Neural-network predictions for real and hypothetical materials (not first-principles results):

## CsPaOsO6 (Imma), neutral O vacancy, O-rich
ML-DFT-r2SCAN results
formation energy: 2.27 eV

## Pd$_6$Pt$_2$Si (P-62m), neutral Pt monovacancy, Pt-rich
ML-DFT-r2SCAN results
formation energy: 0.91 eV

## Ni$_7$W$_3$Au$_2$C$_3$ (P4/mmm), neutral C monovacancy, C-rich
ML-DFT-r2SCAN results
formation energy: 0.26 eV

## KLaTe$_2$ (R-3m), neutral La monovacancy, La-rich
ML-r²SCAN+rVV10 results
formation energy: 7.92 eV

## Pt$_3$SnBi$_2$ (P6$_3$/mmc), neutral Pt monovacancy, Pt-rich
ML-r²SCAN+rVV10 results
formation energy: 0.69 eV

## Hf$_2$Mg$_4$PdPt$_{18}$Au$_7$ (P4mm), neutral Hf monovacancy, Hf-rich
ML-DFT-r2SCAN results
formation energy: 5.09 eV

## Ru$_2$GeO$_4$ (Fddd), neutral O monovacancy, O-rich
ML-DFT-r2SCAN results
formation energy: 3.36 eV

## Pt$_6$AlSi$_2$ (P-62m), neutral Pt monovacancy, Pt-rich
ML-DFT-r2SCAN results
formation energy: 0.51 eV